crystal	method	remark	result
amorphous Ge–Ta–O–N (29.1 at.% Ge, 4.7 at.% Ta, 58.2 at.% O and 7.9 at.% N)	ML-r²SCAN	a learned potential made the glass	estimated gap with tail states 2.99 eV
Ge4As2Te7(0001) on FeSi(110)	ML-r²SCAN+rVV10 with HSE06 band edges	-	valence offset (film less substrate) 0.62 eV
monolayer SnS2 supported on Rh(110)	ML-r²SCAN+rVV10 with HSE06 band edges	this method failed a lab check	electron barrier 0.61 eV
amorphous Zr–W–Hf–Si–O–N (23.6 at.% Zr, 6.2 at.% W, 3.6 at.% Hf, 2.9 at.% Si, 33.1 at.% O and 30.5 at.% N)	ML-r²SCAN+rVV10	a learned potential made the glass	Young's modulus 142 GPa